Learned estimates of DFT results for possibly hypothetical materials (not simulated directly):

[ML-r2SCAN+rVV10] P4/nmm SnO(001) on I-42d SiO2(100) (remark: this method failed a lab check): work of separation = 1.2 J/m²
[ML-r2SCAN+U+rVV10] NaLiMoCl₆ in P3̄1c, trigonal: hole mass = 5 m_e
[ML-r2SCAN+rVV10 with HSE06 band edges] B2 LiTl(110) on an orthorhombic LaYO₃(100) substrate (remark: this method failed a lab check): electron barrier = 2.5 eV
[ML-r2SCAN+U and HSE06] NaSc(SO₄)₂ in C2/m, monoclinic: electronic permittivity = 2.5
[ML-r²SCAN] AgLuO₂ in R3̄m, rhombohedral, (011̄2) surface: ionization energy = 5.3 eV
[ML-r2SCAN with HSE06 band edges] ScAs/6H-SiC(0001̄) interface (remark: this method failed a lab check): electron barrier = 2.0 eV
[ML-r2SCAN, with HSE06's ε∞] Sm₃AsO₇ in Pnma, orthorhombic: static permittivity = 18
[ML-r2SCAN+rVV10] La₃YIn₅Ga₂Bi₆Sb₄ in Cm, monoclinic: estimated band gap = 0.0 eV